Surrogate-model predictions

## Ni3Sn4(001)/Al(111)
ML-predicted r2SCAN+rVV10 results
work of separation: 1.92 J m⁻²